Q: What does ML-r2SCAN+rVV10 with HSE06 band edges give for the δ-Ni2Si(001)/monoclinic SrBi2O4(100) interface (remark: this method failed a lab check)?
A: The Schottky barrier Φn is 0.85 eV.

Task: estimate the ML-r²SCAN result for the (01-11) surface of AlNi2PdRu (P-3m1).
Answer: surface energy σ 2.04 J/m^2

Task: estimate the ML-r²SCAN result for a film of PdSn4 on AlGaN2(0001).
Answer: areal energy density of the interface 1.27 J/m^2

Task: estimate the ML-r2SCAN+rVV10 result for ZnAl2O4(001) with an Ag(001) overlayer (remark: this method failed a lab check).
Answer: interfacial cleavage energy 0.75 J/m^2